Estimates, from a fitted model

For each compound: ML-estimated electrical resistivity ρ [μΩ cm]; ML-estimated isotropic shear modulus [GPa]
CePtIn3.57Zn0.43 is 41.0 36.8
TbMn9Si4 is 187 91
TiSn2 is 29.1 55
Mn6OsTe2 is 332 40.2
CeAl1.57Si0.43 is 98 49.8
VAuCoSi is 101 49.0
HoMgPd4 is 22.7 49.9
YC12 is 26.9 126
V4Co2O is 133 85
Zr5AsIn4 is 98 55
Hf2ZnN is 45.7 100
GdSi2 is 34.5 43.5
TiAs2 is 128 79
EuNi2Si2 is 50.0 57
BaFe2As0.2P1.8 is 128 54
YB2Fe2 is 46.1 85